{"formula": "alpha-tantalum metal", "case": "dilute Sb dopant", "xc": "ML-r²SCAN", "E_sol relative to the pure solute element [eV]": -0.46}
{"formula": "PbF₂(111) covered by NiAl(110)", "xc": "ML-r2SCAN+rVV10 with HSE06 band edges", "Φ_Bn [eV]": 2.04}
{"formula": "Sn₃Fe₂Sb", "sg": "Fmm2", "case": "(110) surface", "xc": "ML-r²SCAN", "γ_surf [J m-2]": 0.65}
{"formula": "ZnPd₂Ni", "sg": "P4/mmm", "xc": "ML-r²SCAN", "plasma energy ħω_p [eV]": 5.32}
{"formula": "Cr₂Hf₂C₃", "sg": "C2/m", "case": "(311̄) surface", "xc": "ML-r²SCAN", "E_ad of H using r²SCAN [eV]": -0.97}
{"formula": "Mg₂TeCl₂", "sg": "Pnma", "xc": "ML-r2SCAN+rVV10", "modulus of elasticity in shear [GPa]": 13.1}
{"formula": "I4/mmm In(101) on P63/mmc PtSn(10-10)", "xc": "ML-r2SCAN+rVV10", "remark": "this method failed a lab check", "work of separation (WoS) [J m-2]": 1.48}
{"formula": "TlMoAsS", "sg": "R3m", "case": "(112̄0) surface", "xc": "ML-r2SCAN+rVV10", "γ_surf [J m-2]": 1.07}
{"formula": "ordered Ba₀.₅Ca₃.₅Al₆O₁₂Se", "sg": "R3m", "case": "(112̄0) surface", "xc": "ML-r²SCAN", "ionisation energy [eV]": 4.22}
{"formula": "W₁₀Mo₂N₉", "sg": "C2/m", "xc": "ML-r²SCAN", "modulus of elasticity in shear [GPa]": 213}
{"formula": "MgSc2Zn28Ni45Ir3", "sg": "P4/mmm", "xc": "ML-GGA-PBEsol", "bulk modulus K [GPa]": 183}
{"formula": "GaAs(001)–NbIr interface", "xc": "ML-r2SCAN with HSE06 band edges", "remark": "this method failed a lab check", "Φ_Bn [eV]": 0.54}
{"formula": "Cd₂Zn₄Cs₆O₉", "sg": "Amm2", "case": "(100) surface", "xc": "ML-r2SCAN+rVV10", "ionisation energy [eV]": 2.67}
{"formula": "Li2Mg3Al2Te7", "sg": "P3", "case": "interstitial Li", "xc": "ML-HSE", "remark": "further charges may be stable", "trap level E_t − E_v (+/0) [eV]": 2.87}
{"formula": "orthorhombic CaTi₂O₄(001)/orthorhombic ZrGeTe₄(010) Schottky contact", "xc": "ML-r2SCAN+rVV10 with HSE06 band edges", "remark": "this method failed a lab check", "Φ_Bn [eV]": 0.29}
{"formula": "P21/m PbTi3O7(001) on I-42m Cu2CdGeS4(001)", "xc": "ML-r2SCAN+rVV10 with HSE06 band edges", "valence band offset E_v(PbTi₃O₇) − E_v(Cu₂CdGeS₄) [eV]": -1.47}
{"formula": "Y₂Ba₂Se₅", "sg": "Pnma", "xc": "ML-HSE", "estimated band gap E_g [eV]": 2.23}
{"formula": "Ti2PtP", "sg": "Amm2", "xc": "ML-r²SCAN", "plasma energy ħω_p [eV]": 3.27}
{"formula": "silver chromium dioxide", "sg": "P2/c", "case": "(111̄) surface", "xc": "ML-r²SCAN", "ionisation energy [eV]": 4.67}
{"formula": "SnNdBO₅", "sg": "C2/c", "xc": "ML-r²SCAN", "low-frequency dielectric constant": 15.5}
{"formula": "ordered CsTaPtGe₀.₅Si₀.₅As", "sg": "C2", "xc": "ML-GGA-PBEsol", "bulk modulus K [GPa]": 51.2}
{"formula": "amorphous Ta₀.₇₈Hf₀.₁₇Zr₀.₀₅O₂.₃₉", "xc": "ML-r2SCAN+rVV10", "remark": "a learned potential made the glass", "energy of formation [eV/atom]": -3.16}
{"formula": "MgAs2O6", "sg": "P-31m", "case": "neutral O vacancy, O-rich", "xc": "ML-HSE", "defect formation enthalpy ΔH_f [eV]": 4.07}
{"formula": "Zn₂In₂O₅", "sg": "R3c", "xc": "ML-r²SCAN", "estimated band gap E_g [eV]": 1.16}
{"formula": "SnCaTeO₆", "sg": "P312", "case": "(0001) surface, from the bulk band edges", "xc": "ML-r²SCAN", "ionisation energy [eV]": 5.76}
{"formula": "W₂Zn", "sg": "Cc", "xc": "ML-r²SCAN", "ΔH_f [eV/atom]": 0.10}
{"formula": "CsPd2Cu5", "sg": "Pbam", "xc": "ML-r²SCAN", "modulus of elasticity in shear [GPa]": 23.5}
{"formula": "NaTaO3/Ba0.5Ca0.5Hf0.75Ge0.25O3 on SrTi0.75Ge0.25O3(001)", "xc": "an ML model of a dielectric-dependent hybrid + spin-orbit coupling", "remark": "this method failed a lab check", "conduction band offset E_c(Ba₀.₅Ca₀.₅Hf₀.₇₅Ge₀.₂₅O₃) − E_c(NaTaO₃) [eV]": 1.88}
{"formula": "PbTiO₃–LaScO₃ heterointerface, coherently strained to (001)-oriented GdScO₃", "xc": "an ML model of a dielectric-dependent hybrid + spin-orbit coupling", "remark": "this method failed a lab check", "valence band offset E_v(PbTiO₃) − E_v(LaScO₃) [eV]": 1.06}
{"formula": "LaPO₄(010) covered by In(101)", "xc": "ML-r2SCAN+rVV10 with HSE06 band edges", "Φ_Bn [eV]": 3.16}
{"formula": "Y3GeB", "sg": "Pm-3m", "case": "(100) surface", "xc": "ML-r²SCAN", "γ_surf [J m-2]": 0.99}
{"formula": "CaPdMg4", "sg": "P-6m2", "xc": "ML-r²SCAN", "estimated band gap E_g [eV]": 0.00}